{"compound": "ordered CaTe0.5Se0.5", "space_group": "No. 194", "system": "hydrogen at an interstitial site, Δμ at the growth limit of lowest defect ΔHf", "method": "ML-r2SCAN+rVV10 with HSE06 band edges", "remark": "further charges may be stable", "formation energy (EF = Eg/2) [eV]": 1.9}
{"compound": "Ca2SiO4 (dicalcium silicate)", "space_group": "No. 62", "system": "chlorine atom occupying an oxygen lattice site, Δμ at the growth limit of lowest defect ΔHf", "method": "ML-r2SCAN with HSE06 band edges", "remark": "further charges may be stable", "formation energy (EF = Eg/2) [eV]": 0.9}
{"compound": "P2Se5 (phosphorus pentaselenide)", "space_group": "No. 8", "system": "molybdenum atom occupying a phosphorus lattice site, Δμ at the growth limit of lowest defect ΔHf", "method": "ML-r2SCAN with HSE06 band edges", "remark": "further charges may be stable", "formation energy (EF = Eg/2) [eV]": 2.2}
{"compound": "Ca4Bi2O", "space_group": "No. 139", "system": "fluorine atom occupying an oxygen lattice site", "method": "an ML model of the study of a defect (r2SCAN+rVV10, against HSE06's band edges)", "remark": "further charges may be stable", "formation energy of the defect with the Fermi level at mid-gap, under growth conditions that favour it [eV]": -0.2}
{"compound": "B8SbAs5P2", "space_group": "No. 6", "system": "silicon atom occupying an arsenic lattice site, Δμ at the growth limit of lowest defect ΔHf", "method": "ML-r2SCAN+rVV10 with HSE06 band edges", "remark": "further charges may be stable", "formation energy (EF = Eg/2) [eV]": 0.3}
{"compound": "ordered InAs0.75P0.25", "space_group": "No. 215", "system": "germanium atom occupying an indium lattice site, Δμ at the growth limit of lowest defect ΔHf", "method": "ML-r2SCAN with HSE06 band edges", "remark": "further charges may be stable", "formation energy (EF = Eg/2) [eV]": 0.0}
{"compound": "Sr3WO6", "space_group": "R-3", "system": "Li on Sr's site, in the growth that favours it most", "method": "ML-r2SCAN with HSE06 band edges", "remark": "further charges may be stable", "formation energy (EF = Eg/2) [eV]": 0.9}
{"compound": "Hf3GeO8", "space_group": "No. 121", "system": "nitrogen at an interstitial site", "method": "an ML model of the study of a defect (r2SCAN, against HSE06's band edges)", "remark": "further charges may be stable", "formation energy of the defect with the Fermi level at mid-gap, under growth conditions that favour it [eV]": 5.3}
{"compound": "BaAs2", "space_group": "No. 7", "system": "nitrogen atom occupying an arsenic lattice site, Δμ at the growth limit of lowest defect ΔHf", "method": "ML-r2SCAN+rVV10 with HSE06 band edges", "remark": "further charges may be stable", "formation energy (EF = Eg/2) [eV]": 2.0}
{"compound": "C16H22STi", "space_group": "No. 2", "system": "aluminum atom occupying a carbon lattice site, Δμ at the growth limit of lowest defect ΔHf", "method": "ML-r2SCAN with HSE06 band edges", "remark": "further charges may be stable", "formation energy (EF = Eg/2) [eV]": 4.1}
{"compound": "Ac2MgO4", "space_group": "No. 139", "system": "hydrogen at an interstitial site", "method": "an ML model of the study of a defect (r2SCAN, against HSE06's band edges)", "remark": "further charges may be stable", "formation energy of the defect with the Fermi level at mid-gap, under growth conditions that favour it [eV]": 0.6}
{"compound": "Pt2GeS6", "space_group": "No. 29", "system": "nitrogen atom occupying a sulfur lattice site, Δμ at the growth limit of lowest defect ΔHf", "method": "ML-r2SCAN+rVV10 with HSE06 band edges", "remark": "further charges may be stable", "formation energy (EF = Eg/2) [eV]": 3.2}
{"compound": "Sc2Se2S", "space_group": "No. 12", "system": "rhodium at an interstitial site", "method": "an ML model of the study of a defect (r2SCAN, against HSE06's band edges)", "remark": "further charges may be stable", "formation energy of the defect with the Fermi level at mid-gap, under growth conditions that favour it [eV]": 1.1}
{"compound": "BeSnAsP", "space_group": "Cc", "system": "Al on Sn's site", "method": "an ML model of the study of a defect (r2SCAN, against HSE06's band edges)", "remark": "further charges may be stable", "formation energy of the defect with the Fermi level at mid-gap, under growth conditions that favour it [eV]": 0.1}
{"compound": "BaPt2S3", "space_group": "No. 92", "system": "sulfur self-interstitial, Δμ at the growth limit of lowest defect ΔHf", "method": "ML-r2SCAN with HSE06 band edges", "remark": "further charges may be stable", "formation energy (EF = Eg/2) [eV]": 1.3}
{"compound": "ZnSiN2", "space_group": "P-4m2", "system": "interstitial H", "method": "an ML model of the study of a defect (r2SCAN, against HSE06's band edges)", "remark": "further charges may be stable", "formation energy of the defect with the Fermi level at mid-gap, under growth conditions that favour it [eV]": 1.8}
{"compound": "AlTeI", "space_group": "No. 58", "system": "hydrogen at an interstitial site, Δμ at the growth limit of lowest defect ΔHf", "method": "ML-r2SCAN+rVV10 with HSE06 band edges", "remark": "further charges may be stable", "formation energy (EF = Eg/2) [eV]": 1.8}
{"compound": "HgCdSeS", "space_group": "No. 160", "system": "copper at an interstitial site, Δμ at the growth limit of lowest defect ΔHf", "method": "ML-r2SCAN+rVV10 with HSE06 band edges", "remark": "further charges may be stable", "formation energy (EF = Eg/2) [eV]": 0.4}
{"compound": "Ag3SbSe2S2", "space_group": "No. 5", "system": "thulium atom occupying a silver lattice site, Δμ at the growth limit of lowest defect ΔHf", "method": "ML-r2SCAN+rVV10 with HSE06 band edges", "remark": "further charges may be stable", "formation energy (EF = Eg/2) [eV]": 2.0}
{"compound": "MgTiO3 (magnesium titanate)", "space_group": "No. 148", "system": "indium atom occupying a magnesium lattice site, Δμ at the growth limit of lowest defect ΔHf", "method": "ML-r2SCAN with HSE06 band edges", "remark": "further charges may be stable", "formation energy (EF = Eg/2) [eV]": -0.7}
{"compound": "Ga3YO6", "space_group": "No. 148", "system": "nickel at an interstitial site", "method": "an ML model of the study of a defect (r2SCAN, against HSE06's band edges)", "remark": "further charges may be stable", "formation energy of the defect with the Fermi level at mid-gap, under growth conditions that favour it [eV]": 1.4}
{"compound": "Li2MgBr4", "space_group": "No. 65", "system": "copper atom occupying a magnesium lattice site, Δμ at the growth limit of lowest defect ΔHf", "method": "ML-r2SCAN with HSE06 band edges", "remark": "further charges may be stable", "formation energy (EF = Eg/2) [eV]": 0.7}
{"compound": "CaCN2", "space_group": "R-3m", "system": "S on N's site, in the growth that favours it most", "method": "ML-r2SCAN with HSE06 band edges", "remark": "further charges may be stable", "formation energy (EF = Eg/2) [eV]": 4.2}
{"compound": "BaThSb2", "space_group": "No. 141", "system": "hydrogen at an interstitial site", "method": "an ML model of the study of a defect (r2SCAN+rVV10, against HSE06's band edges)", "remark": "further charges may be stable", "formation energy of the defect with the Fermi level at mid-gap, under growth conditions that favour it [eV]": 1.1}